Estimates, from a fitted model

For each compound: ML-estimated C11 [GPa]; ML-estimated melting point T_m [kelvins]; ML-estimated volume per atom [Å³]; ML-estimated thermal conductivity [W/(m K)]
O0.6S0.4 is 20 270 17.84 3.58
CrAgCs2Cl6 is 39 882 27.8 0.439
Ga4Sr3BaBr6O25 is 90 1004 15.38 1.36
Al23Ti23Pt54 is 260 1852 15.11 7.4
CdMg0.9Cu0.1C2O6 is 220 1250 10.38 4.67
ZrRu2Si2 is 330 2305 15.08 25.1
B0.05Re0.95Br3.1 is 18 562 30.3 0.91
MgSi0.2C0.8O3 is 260 1311 9.58 4.73
K2SBr6 is 23 768 30.6 0.71
NaBr0.8F0.2 (Fm-3m) is 45 995 23.9 2.13
Li8Se0.05Ir0.95O6 is 140 1284 8.56 3.96
SeF6 (Im-3m) is 8 144 15.25 1.47